Approximate values: calculated results with some random noise added.

Property: top of the highest hop in which the guest moves; system: O migration by the vacancy mechanism in TiN (Fm-3m, rock-salt, on N's site, paired with a vacancy of N); approximate DFT-r2SCAN value: 2.54 eV.
Note on the V_In-Li_Zn associate in InGaZnO₄ (P2/m, modeled as an ordered alloy) (remark: Li_Zn–v_In(0) can rearrange into a lower defect; the host may rearrange around Li_Zn–v_In(0); Li_Zn–v_In can rearrange into a lower defect; the host may rearrange around v_In(0)): binding energy (positive if they attract) (between neutral defects) with approximate DFT-HSE06 is 1.19 eV.
We report the approximate r²SCAN+rVV10 with HSE06 band edges electron barrier for P6422 TaSi2(0001) on R-3m Bi2Se3(0001) (remark: this method failed a lab check: a barrier's change between two metals on one substrate) as -1.11 eV.
The approximate DFT-HSE06 prediction for the binding energy (positive if they attract) (between neutral defects) of the Hᵢ-Al_Si associate in beta-Si₃N₄ is 4.25 eV.
For a system consisting of vacancy-assisted diffusion of substitutional Ti on Zr sites in monoclinic ZrO₂ (q=-4), the approximate DFT-r2SCAN top of the highest hop in which the guest moves is 2.8 eV.
[approximate HSE06 + spin-orbit coupling] The segregation energy from the bulk for Sn for Si in plane 3 (site 3, with 4 Si as neighbours) at a contact of amorphous Mo0.33Si0.67 on Si, sample 2 is -0.46 eV.
In the case of Ti₃Ir/Si(110) (remark: this method failed its lab check), the hole barrier from approximate r²SCAN with HSE06 band edges is 0.82 eV.
What does approximate DFT-r2SCAN give for the upper bound on the migration barrier (in all three dimensions) of Ag migration by the interstitial mechanism in TiO2 (P42/mnm, rutile, charge +2, unpaired electrons: 1) (remark: The test that the top is a first-order saddle didn't settle)? 0.42 eV.
Approximate DFT-r2SCAN | substitutional Mg on Ge or Si sites at the Ge/Si(001) interface (1.69×10¹⁴ cm⁻²) | segregation energy (from the interior of Si) | about -0.92 eV
At the approximate DFT-r2SCAN level, the upper bound on the migration barrier (in all three dimensions) for W migration by the interstitial mechanism in LaAlO3 (R-3c, rhombohedral, charge +2, unpaired electrons: 2) (remark: If the spin changes on the way, to 0 unpaired electrons, the barrier in r2SCAN could be as low as 1.05 eV, or lower if opposite spins part; If the spin changes on the way, to 0 unpaired electrons, the barrier in HSE06 could be as low as 1.02 eV, or lower if opposite spins part) is 1.54 eV.
